Machine-learning estimates, not calculations

fcc Pt(100)/L10 MnPt(101) | surrogate r2SCAN+rVV10 | work of separation per unit area 4.43 J/m^2
L12 HfIr3(111)/orthorhombic RuSb2(101) | surrogate r2SCAN+rVV10 (remark: this method failed a lab check: work of separation) | work of separation per unit area 3.24 J/m^2
L21 Co2FeAl(110)/rhombohedral CsICl2(01-12) | surrogate r2SCAN+rVV10 (remark: this method failed a lab check: work of separation) | work of separation per unit area 1.66 J/m^2
cubic RbI(100)/hexagonal AlN(11-20) | surrogate r2SCAN+rVV10 | work of separation per unit area 0.41 J/m^2